Estimated by a model fitted to DFT

Compound, Method, Remark, Work of separation W_sep [J/m^2]
LaRu₂(100) with a CuAu(001) overlayer, ML-r²SCAN+rVV10, -, 3.3
YCrO₃(100) with a SrO(100) overlayer, ML-r²SCAN+rVV10, -, 1.1
C2/m Hf2Te(001) on C2/m AlNbO4(20-1), ML-r²SCAN+rVV10, this method failed a lab check: work of separation, 1.1
SrP(10-10) with a Ta₂Ni(101) overlayer, ML-r²SCAN+rVV10, this method failed a lab check: work of separation, 2.9
Ag₃AsS₄(010) with a LaScO₃(111) overlayer, ML-r²SCAN+rVV10, -, 0.7
MgCl₂(0001) with a Sb(0001) overlayer, ML-r²SCAN+rVV10, this method failed a lab check: work of separation, 0.2
La₂O₂S(0001) with a Ni₃Sn₄(20-1) overlayer, ML-r²SCAN+rVV10, this method failed a lab check: work of separation, 0.8
LaOF(100) with a CaS(100) overlayer, ML-r²SCAN+rVV10, -, 1.1
PbBr₂(001) with a ZrIr₃(111) overlayer, ML-r²SCAN+rVV10, this method failed a lab check: work of separation, 1.3
Fm-3m Cu(100) on Pmn21 Ag3PSe4(010), ML-r²SCAN+rVV10, this method failed a lab check: work of separation, 1.4
NbIr₃(110) with a BaMoO₃(100) overlayer, ML-r²SCAN+rVV10, -, 3.1
Mo₂C(010) with a TiGa₃(101) overlayer, ML-r²SCAN+rVV10, -, 4.2
C2/m Pt3Si(110) on C2/c LuNbO4(110), ML-r²SCAN+rVV10, this method failed a lab check: work of separation, 1.4
NaTmS₂(10-14) with a HfB₂(0001) overlayer, ML-r²SCAN+rVV10, this method failed a lab check: work of separation, 2.2
Fm-3m TbAs(100) on R-3m HgIn(01-12), ML-r²SCAN+rVV10, -, 1
HoHg(110) with a Ta₂N(0001) overlayer, ML-r²SCAN+rVV10, -, 3.4
tetragonal BaTiO₃(210) with a Bi₂SiO₅(100) overlayer, ML-r²SCAN+rVV10, -, 1.8
Ta₂N(0001) with a TaRu(110) overlayer, ML-r²SCAN+rVV10, -, 5.7
W₂C(010) with a β-W(110) overlayer, ML-r²SCAN+rVV10, -, 5.8
MnPt(001) with an YSi(111) overlayer, ML-r²SCAN+rVV10, -, 3
HfRu(100) with a SrSn(111) overlayer, ML-r²SCAN+rVV10, -, 3.2
ScAlN₂(110) [wurtzite (10-10)] with a V(110) overlayer, ML-r²SCAN+rVV10, this method failed a lab check: work of separation, 2.8
Ta(100) with a Sr₂Ru₃O₁₀(100) overlayer, ML-r²SCAN+rVV10, -, 4
P4/mmm NbIr(101) on R-3 SbI3(0001), ML-r²SCAN+rVV10, this method failed a lab check: work of separation, 1.1